# Predictions of a model fitted to DFT for known or invented materials

When Rh3Nb3Sb2 (space group R32) is calculated with ML-r²SCAN, the imaginary part of the interband dielectric function at 2 eV is 33.1.
When orthorhombic SrZr₂Fe₂Re₂P₆ (space group Fddd) is calculated with ML-r²SCAN, the imaginary part of the interband dielectric function at 2 eV is 17.0.
We ran ML-r²SCAN on Pt3Bi2S2 (space group I213) and found that its imaginary part of the interband dielectric function at 2 eV is 16.0.
We ran ML-r²SCAN on orthorhombic La₅Au₂N₂ (space group Ima2) and found that its imaginary part of the interband dielectric function at 2 eV is 9.3.
When rhombohedral Mg₈Ir₃P₃N (space group R3̄m) is calculated with ML-r²SCAN, the imaginary part of the interband dielectric function at 2 eV is 9.7.
When rhombohedral LiN₂ (space group R3̄m) is calculated with ML-r²SCAN, the imaginary part of the interband dielectric function at 2 eV is 1.23.
When orthorhombic HgCuGe₂Te₄ (space group Fmm2) is calculated with ML-r2SCAN+rVV10, the imaginary part of the interband dielectric function at 2 eV is 11.1.
When Al4InAg3 (space group P4/mmm) is calculated with ML-r²SCAN, the imaginary part of the interband dielectric function at 2 eV is 20.4.